Task: estimate the ML-r²SCAN+rVV10 with HSE06 band edges result for the Au (100)/MoTe2 monolayer contact (remark: this method failed a lab check).
Answer: barrier height Φ_Bn 0.65 eV

Q: What does ML-vdW-DF3-opt2 give for Pb2TiS2 (space group P63/mmc)?
A: The heat of formation is -0.83 eV/atom.

Task: estimate the ML-r²SCAN+rVV10 with HSE06 band edges result for the AgMg (110)/Al2O3 (100) (β-gallia type) interface.
Answer: barrier height Φ_Bn 1.91 eV

Q: What does ML-r²SCAN+rVV10 give for NiPtS4 (space group C2/m, No. 12)?
A: The heat of formation is -0.37 eV/atom.

Q: What does ML-r²SCAN+rVV10 with HSE06 band edges give for a Gd3NbO7 (100)/Si (110) heterostructure (remark: 4f levels left out)?
A: The valence band offset E_v(film) − E_v(substrate) is -3.47 eV.

Task: estimate the ML-r²SCAN result for a (331)-oriented surface of W2TiGa (space group Fm-3m, No. 225).
Answer: vacuum work function 4.28 eV

Task: estimate the ML-r²SCAN result for a-SiO2/a-HfO2 (oxide layer: 50% Sc + 50% V) (remark: a learned potential made the glass; this method failed a lab check; the HfO2 is largely crystalline).
Answer: threshold voltage shift ΔV_th -0.157 V

Q: What does ML-r²SCAN give for Ti3Sn2BiPd18 (space group P4/mmm, No. 123)?
A: The unscreened plasma frequency is 2.39 eV.

Task: estimate the ML-r²SCAN+rVV10 result for C12H12F4I2N2 (space group Pnma, No. 62).
Answer: incompressibility 10.9 GPa

Q: What does ML-r²SCAN+rVV10 with HSE06 band edges give for the TiTe2/HfSe2 monolayer contact (remark: this method failed a lab check)?
A: The barrier height Φ_Bn is 0.31 eV.

Task: estimate the ML-r²SCAN+rVV10 with HSE06 band edges result for a KCuO2 (110)/Cs2PtC2 (10-10) heterostructure.
Answer: valence band offset E_v(film) − E_v(substrate) -2.34 eV

Q: What does ML-r²SCAN give for a-Si0.53Y0.26La0.21O1.61N0.1 (remark: a learned potential made the glass)?
A: The energy of formation is -3.22 eV/atom.

Q: What does ML-r²SCAN give for the Si–Ca antisite pair in CaSiTe3 (space group Pnma, No. 62) (charge: 0)?
A: The energy cost of swapping two nearby atoms is 1.54 eV.

Task: estimate the ML-r²SCAN result for a-B2O3-Al2O3 (molar ratio 67:33) (remark: a learned potential made the glass).
Answer: total dielectric constant (electronic + ionic) 4.71

Task: estimate the ML-r²SCAN+rVV10 with HSE06 band edges result for a Sb-on-Te substitution (SbTe) in Cu3TaTe4 (space group P-43m, No. 215) (under the most favorable growth conditions for the defect) (remark: further charges may be stable).
Answer: defect formation enthalpy with the Fermi energy at midgap 0.77 eV

Q: What does ML-r²SCAN+rVV10 give for amorphous Al60Si18Hf12Zr10 oxynitride with 8% N (remark: a learned potential made the glass)?
A: The formation energy E_f is -3.10 eV/atom.

Task: estimate the ML-HSE result for NaPuCl6 (space group Pma2, No. 28).
Answer: estimated band gap 2.12 eV

Q: What does ML-r²SCAN give for TiCo4Fe (space group F-43m, No. 216)?
A: The shear modulus G is 74 GPa.

Task: estimate the ML-r²SCAN result for CaZn3S (space group P31m, No. 157).
Answer: incompressibility 56 GPa

Q: What does ML-r²SCAN+U give for PtMn2O4 (space group P2_1/c, No. 14)?
A: The shear modulus G is 60 GPa.

Task: estimate the ML-r²SCAN+rVV10 with HSE06 band edges result for the IrTe2/WS2 monolayer contact (remark: this method failed a lab check).
Answer: barrier height Φ_Bn 1.10 eV

Q: What does ML-r²SCAN+U give for Cs3MnWF11 (space group P4/nmm, No. 129)?
A: The hole mass is 27.8 mₑ.

Q: What does ML-HSE give for an Al-on-Zn substitution (AlZn) in Zn8Se7S (space group F-43m, No. 216) (remark: further charges may be stable)?
A: The charge-state transition level (+/0) referenced to the VBM is 2.45 eV.

Q: What does ML-r²SCAN give for Mg2(PO4)(OH) (space group Pnma)?
A: The incompressibility is 97 GPa.

Task: estimate the ML-r²SCAN+D4 result for NbS5 (space group Cmcm, No. 63).
Answer: incompressibility 28.8 GPa

Task: estimate the ML-HSE06 + SOC result for Zn0.375Cd0.625S0.0625Se0.9375/In0.0625Al0.375Ga0.5625As on InP(001) (remark: this method failed a lab check).
Answer: conduction band offset E_c(second layer) − E_c(first layer) 0.44 eV

Q: What does ML-r²SCAN give for Fe8CoSi2Ge8Mo3 (space group F-43m, No. 216)?
A: The shear modulus G is 76 GPa.

Task: estimate the ML-r²SCAN+rVV10 with HSE06 band edges result for P4/nmm ZrSiS(001) on R-3m Bi2Se3(0001) (remark: this method failed a lab check).
Answer: barrier height Φ_Bn -0.67 eV

Q: What does ML-r²SCAN give for Co7H (space group R-3m)?
A: The estimated band gap is 0.00 eV.

Task: estimate the ML model of a dielectric-dependent hybrid + SOC result for a PbGe0.5Hf0.5O3/KNbO3 heterostructure, coherently strained to (001)-oriented BiScO3 (remark: this method failed a lab check).
Answer: conduction band offset E_c(second layer) − E_c(first layer) -1.08 eV

Q: What does ML-r²SCAN give for Fe41Co29B17Ta13 metallic glass (remark: a learned potential made the glass)?
A: The mass density is 9.68 g cm⁻³.

Q: What does ML-r²SCAN give for a (010)-oriented surface of Pr6Ge4O17 (space group P2/c, No. 13) (from the bulk band edges) (remark: 4f levels left out)?
A: The ionization potential (IP) is 6.25 eV.